Q: What does ML-r2SCAN+rVV10 give for C₁₅H₁₅NO₄S (P1)?
A: The estimated bandgap is 3.3 eV.

Q: What does ML-r2SCAN meta-GGA give for Ca14Al29Sn14PdPt8 (P3m1)?
A: The formation energy per atom is -0.7 eV atom⁻¹.